Every entry in this file is a machine-learned estimate of what the listed functional would return, not a calculated or measured result. Some random noise has been added.

ML-estimated HSE06 hybrid DFT predicts the binding energy E_b (neutral pair from neutral constituents, positive if bound) for a substitutional bromine impurity at the sulfur site neighboring chlorine at an interstitial site in 2H-MoS₂ to be 1.0 eV.
The interface segregation energy that ML-estimated r2SCAN meta-GGA assigns to an interface between Pt3Sn (relaxed from COD 1523555) and Ge(001) containing beryllium substituting for Ge (remark: an idealized interface) is about -0.80 eV.
The ML-estimated HSE06 hybrid DFT prediction for the binding energy of the complex for neutral pair from neutral constituents (energy released on pairing) of substitutional Mg paired with an interstitial Al atom (Mg_C–Al_i) in diamond (C) is 8.1 eV.
For a system consisting of a layer of Au(111) on a substrate of A-type sesquioxide-type La2O3(0001) with 0.92 ML of hydrogen sandwiched between them (remark: not checked against measurements), the ML-estimated r2SCAN meta-GGA relaxed work of separation is 0.0 J m⁻².
Here the segregation energy per atom (most stable interface position minus a position inside the semiconductor) for interstitial vanadium located at the Si(110)/Mg (hcp) boundary (remark: an idealized interface) is given by ML-estimated r2SCAN meta-GGA as about -1.3 eV.
In this work, the binding energy (positive if they attract) (between neutral defects) for a pair made of a substitutional Al impurity and a N interstitial in diamond cubic silicon (Fd-3m) at the ML-estimated HSE06 hybrid DFT level is 1.5 eV.
Method: ML-estimated r²SCAN+rVV10; property: relaxed work of separation (cost per unit area of detaching the film, with the impurity on the more favourable face); structure: Pt(001)/monoclinic tungsten trioxide-type WO3(001) with 1.0e15 atoms/cm² of sulfur between film and substrate (remark: this method failed a lab check: a work of adhesion's change between two substrates); value: about 0.47 J m⁻².
Using ML-estimated HSE06 hybrid DFT, we find that the E_b (neutral pair from neutral constituents, energy released on pairing) for the Hf_Zr-Bi_Zr associate in zircon (ZrSiO4) is 0.4 eV.
System: Cu(111) on Ti-terminated Mn5Si3-type Ti5Si3(10-11) with an amount of phosphorus equivalent to 1/4 ML between them (remark: this method has passed no lab check, and failed one on pairs that react); functional: ML-estimated r²SCAN+rVV10; relaxed work of adhesion: 2.0 J m⁻².
The predicted E_b for neutral pair from neutral constituents (positive means attraction) for Ti on Ga's site next to interstitial C in zinc-blende GaSb (F-43m), using ML-estimated HSE06 hybrid DFT, is 2.64 eV.
Result for substitutional beryllium where Re meets Si(110) (remark: an idealized interface), ML-estimated r2SCAN meta-GGA level, dopant segregation energy: -2.6 eV.
[ML-estimated r2SCAN meta-GGA] The interfacial dopant segregation energy for a single oxygen interstitial at the junction of Mg2La and Si(111) (remark: an idealized interface) is -1.9 eV.
Here the attachment energy (one extra neutral interstitial joining a neutral cluster, positive if bound) for the defect in diamond cubic Si (Fd-3m) made by adding one lithium atom in an interstitial position to the Te2V complex is given by ML-estimated HSE06 hybrid DFT as 1.8 eV.
Note on As on Si's site next to N on Ge's site in zinc-blende SiGe (F-43m, an ordered alloy): E_bind for neutral pair from neutral constituents (positive if bound) with ML-estimated HSE06 hybrid DFT is 1.93 eV.
In ML-estimated HSE06 hybrid DFT, the total binding energy associated with a monovacancy with three As and one Ga substituted in its first shell in diamond-cubic Ge (remark: all defects neutral) is 4.88 eV.
